Machine-learning estimates, not calculations

LaRu2(110) [Fd-3m]/TbHg(100) [Pm-3m] stack | ML-r2SCAN+rVV10 | interfacial work of separation 3.57 J m-2
R-3m CsICl2(12-32) on Fm-3m SrF2(110) | ML-r2SCAN+rVV10 | interfacial work of separation 0.23 J m-2